Task: estimate the ML-r²SCAN result for AlCo6Ni8Si5Y4 (P-4m2).
Answer: resistivity times mean free path 18.3 ×10⁻¹⁶ Ω m²

Q: What does ML-r²SCAN give for Ir2Pt2Rh3Te (P21/m)?
A: The resistivity times mean free path is 9.9 ×10⁻¹⁶ Ω m².